Machine-learning estimates, not calculations

## monoclinic ZrO2 (space group P21/c), Ge on Zr's site next to In on Zr's site
ML-estimated HSE06 hybrid DFT results
remark: shallow levels aren't counted
(0/+) defect level above the top of the valence band: 0.53 eV

## m-hafnium oxide, potassium interstitial paired with an indium atom occupying a hafnium lattice site (K_i–In_Hf)
ML-predicted HSE06 hybrid DFT results
remark: shallow levels aren't counted
(0/+) defect level above the top of the valence band: 0.36 eV

## diamond cubic silicon (space group No. 227), chromium interstitial paired with a niobium substitutional (Cr_i–Nb_Si)
surrogate HSE06 hybrid DFT results
remark: shallow levels aren't counted
(0/+) defect level above the top of the valence band: 1.13 eV

## corundum (alumina), aluminum interstitial paired with a tin atom occupying an aluminum lattice site (Al_i–Sn_Al)
ML-estimated HSE06 hybrid DFT results
remark: shallow levels aren't counted
(-/0) defect level above the top of the valence band: 7.82 eV

## 4H-SiC (space group P63mc), vacancy of C next to interstitial Na
ML-estimated HSE06 hybrid DFT results
remark: shallow levels aren't counted
(-/0) defect level above the top of the valence band: 2.14 eV